README: all listed values are machine-learned estimates of what the stated method would give and should not be cited as calculations or measurements. Some random noise has been added.

ML-r²SCAN puts the interfacial segregation energy for an extra vanadium atom between lattice sites sitting between the Pd2Si film and the SiGe(110) surface (remark: an idealized interface) at -1.6 eV.
For the interface segregation energy (referenced to the dopant inside the semiconductor, negative if the best interface site attracts it) for an interstitial scandium atom where HfZn2 meets Si(110) (remark: an idealized interface), the ML-r²SCAN value is -2.55 eV.
According to ML-r²SCAN, the interfacial segregation energy for interstitial sodium at the boundary between Si(001) and a film of Ta0.6Si0.4O2.3 (remark: an idealized interface; a learned potential made the glass) equals -2.84 eV.
Method: ML-r²SCAN; property: dopant segregation energy; structure: interstitial platinum where Nb2O5 meets Si(001) (remark: an idealized interface; a learned potential made the glass); value: about -1.5 eV.
Estimated interfacial segregation energy for a single ruthenium interstitial at the junction of TiAl and Si(111) (remark: an idealized interface) (ML-r²SCAN): -2.2 eV.
Result for the H_i defect at the buried interface of Ca5Ge3-covered Si(001) (remark: an idealized interface), ML-r²SCAN level, segregation energy (best interface site versus semiconductor bulk, negative values favour pile-up): -0.8 eV.
The ML-r²SCAN prediction for the interfacial segregation energy of a substitutional bismuth atom at the TiRh3/Si(001) interface (remark: an idealized interface) is -1.1 eV.
Turning to one zirconium atom in an interstitial position at an interface site in the NiGe/Si(001) stack (remark: an idealized interface), the ML-r²SCAN best-site segregation energy amounts to -2.2 eV.
For the nickel interstitial located at the Ge(110)/ZrPt3 (relaxed from COD 1522858) boundary (remark: an idealized interface), the dopant segregation energy expected from ML-r²SCAN is -1.2 eV.
Applied to selenium at a site normally held by Si at the boundary between Si(001) and a film of Nb2O5 (remark: an idealized interface; a learned potential made the glass), ML-r²SCAN gives the bulk-to-interface segregation energy as -2.2 eV.
[ML-r²SCAN] The segregation energy for an interstitial fluorine atom in the interfacial region of VIr/Si(111) (remark: an idealized interface) is -1.7 eV.
